Properties predicted by machine learning (not first-principles results).

## ordered Mg0.125Zn0.875Se [F-43m, cubic], Ta atom occupying a Zn lattice site
ML-r2SCAN with HSE06 band edges results
remark: further charges may be stable
transition level above valence band (0/-1): 2.7 eV

## Y10Mo3O24 [C2, monoclinic], vacant O site
ML-HSE06 hybrid DFT results
remark: further charges may be stable
transition level above valence band (0/-1): 3.4 eV

## Ba2RhTaO6 [I4/m, tetragonal], Rh-on-Ba antisite defect
ML-HSE06 hybrid DFT results
remark: further charges may be stable
transition level above valence band (0/-1): 2.0 eV

## BAsO4 [P3121, trigonal], Be atom occupying a B lattice site
ML-DD-RSH-CAM results
remark: further charges may be stable
transition level above valence band (0/-1): 2.8 eV

## LiBeAs [Imma, orthorhombic], vacant Be site
ML-HSE06 hybrid DFT results
remark: further charges may be stable
transition level above valence band (0/-1): 0.1 eV

## C6H6AgNO3S [P21/c, monoclinic], vacant H site
ML-HSE06 hybrid DFT results
remark: further charges may be stable
transition level above valence band (0/-1): 2.1 eV

## BaSi6ON8 [Imm2], C on N's site
ML-HSE06 hybrid DFT results
remark: further charges may be stable
transition level above valence band (0/-1): 1.7 eV

## CsHoZnTe3 [Cmcm, orthorhombic], Mg atom occupying a Ho lattice site
ML-r2SCAN+rVV10 with HSE06 band edges results
remark: further charges may be stable; 4f levels left out
transition level above valence band (0/-1): 0.3 eV

## ordered Hf0.5Ti0.5O2 [I41/a, tetragonal], Ti-on-Hf antisite defect
ML-HSE06 hybrid DFT results
remark: further charges may be stable
transition level above valence band (0/-1): 3.5 eV

## Ti2Ir2BiAs [Pm], O on As's site
ML-r2SCAN with HSE06 band edges results
remark: further charges may be stable
transition level above valence band (0/-1): 0.3 eV

## AlAs7 [P212121, orthorhombic], Al-on-As antisite defect
ML-r2SCAN with HSE06 band edges results
remark: further charges may be stable
transition level above valence band (0/-1): 0.6 eV

## Rb2TiO3 [Cmcm, orthorhombic], Mg atom occupying a Ti lattice site
ML-r2SCAN with HSE06 band edges results
remark: further charges may be stable
transition level above valence band (0/-1): 1.7 eV

## ordered Cd0.5Zn0.5Te [P-4m2, tetragonal], N atom occupying a Te lattice site
ML-r2SCAN+rVV10 with HSE06 band edges results
remark: further charges may be stable
transition level above valence band (0/-1): 0.0 eV

## Ga2SbAs [P-4m2], Se on Sb's site
ML-HSE06 hybrid DFT results
remark: further charges may be stable
transition level above valence band (0/-1): 0.9 eV

## ordered inverse spinel Zn2TiO4, N atom occupying an O lattice site
ML-HSE06 hybrid DFT results
remark: further charges may be stable
transition level above valence band (0/-1): 1.5 eV

## TlInGe4Se6S4 [I-4, tetragonal], vacant Ge site
ML-HSE06 hybrid DFT results
remark: further charges may be stable
transition level above valence band (0/-1): 1.6 eV

## Gd11Y5O24 [C2, monoclinic], vacant O site
ML-HSE06 hybrid DFT results
remark: further charges may be stable
transition level above valence band (0/-1): 5.1 eV

## PtS2 [R-3m, rhombohedral], vacant S site
ML-HSE06 hybrid DFT results
remark: further charges may be stable
transition level above valence band (0/-1): 1.4 eV

## Cd2GeSiAs4 [I-4], Al on Ge's site
ML-r2SCAN+rVV10 with HSE06 band edges results
remark: further charges may be stable
transition level above valence band (0/-1): 0.0 eV

## BaTi5O11 [P21/c, monoclinic], Ta atom occupying a Ti lattice site
ML-HSE06 hybrid DFT results
remark: further charges may be stable
transition level above valence band (0/-1): 4.2 eV

## Sc2GeSe4 [Fd-3m, cubic], Zr atom occupying a Sc lattice site
ML-HSE06 hybrid DFT results
remark: further charges may be stable
transition level above valence band (0/-1): 1.1 eV

## ZnBeTe2 [Pmn21, orthorhombic], O atom occupying a Te lattice site
ML-r2SCAN+rVV10 with HSE06 band edges results
remark: further charges may be stable
transition level above valence band (0/-1): 1.6 eV

## Na3PO3 [I-43m, cubic], Na-on-P antisite defect
ML-r2SCAN with HSE06 band edges results
remark: further charges may be stable
transition level above valence band (0/-1): 1.7 eV

## CuF2 [Pbcn, orthorhombic], S atom occupying a F lattice site
ML-HSE06 hybrid DFT results
remark: further charges may be stable
transition level above valence band (0/-1): 3.1 eV